Formula; Space group; Method; Estimated band gap [eV]
Cu2Zn2O3; Pca21; ML-HSE; 1.21
Rb2CeSnS4; P2/m; ML-HSE; 0.62
Li5BiSe3I2; Pnnm; ML-HSE; 2.98
V2WSe4S2; P3m1, no. 156; ML-HSE; 0.17
LiCu3SiTe4; P222_1, no. 17; ML-HSEsol; 1.06
SrMo4O12; Im-3m, no. 229; ML-HSE; 0.00
K2GaF5; C2/m, no. 12; ML-HSE; 8.36
K2Ca2GdScAt6I6; C2, no. 5; ML-HSE; 3.33
ScMn8Si7Sb16; I-4, no. 82; ML-HSEsol; 0.04
K2NaAlP2; Ibam; ML-HSE; 2.47
Sr3Ba3LiNi4O15; R3; ML-HSE; 2.42
NaCaBiMoO6; P-1, no. 2; ML-DD-r2SCANH; 4.83
Ge2Mo15H11SN3O3; Pm, no. 6; ML-HSE; 0.00
ordered Cs0.5Li0.5BC7; P-6m2, no. 187; ML-HSE; 0.00
Ba7Ta2Sb2As8; R3m, no. 160; ML-HSE; 0.98
BaGaTaO5; C2/c, no. 15; ML-HSE; 5.09
C6H12CoN8O8; P-1, no. 2; ML-G0W0 with spin-orbit coupling; 3.76
Cs3KGe2H12O12; P21; ML-HSE; 6.11
NaLiZnTe2; I-4m2, no. 119; ML-G0W0 with spin-orbit coupling; 2.53
TiZnN; P4/mmm, no. 123; ML-HSE; 0.00
BaMgSbBr; P4/nmm, no. 129; ML-HSE; 1.63
Na2PbCeSe4; P2/m, no. 10; ML-HSE; 1.00
Rb2CsRhF6; Fm-3m, no. 225; ML-HSE; 4.72
SrBi2SnO6; Cmmm; ML-DD-r2SCANH with spin-orbit coupling; 2.83